Output of a DFT surrogate for materials that may not exist.

[ML-r2SCAN meta-GGA] rhombohedral N3STe3Y8 in R-3m, #166: reflectance (650 nm) = 37.7 %
[ML-r2SCAN meta-GGA] tetragonal Al4CuGa3La2 in P-4m2, #115: width of hyperbolic range = 0.000 eV
[ML-r2SCAN meta-GGA] tetragonal K2Nb2O5 in P4/mmm, #123: lowest plasma frequency = 2.24 eV
[ML-r2SCAN meta-GGA] Ba3Ru2P4 in P21: highest plasma frequency = 1.86 eV